1. ML MoTe2 supported on VS2: ML-r2SCAN+rVV10 unrelaxed work of separation 0.35 J/m²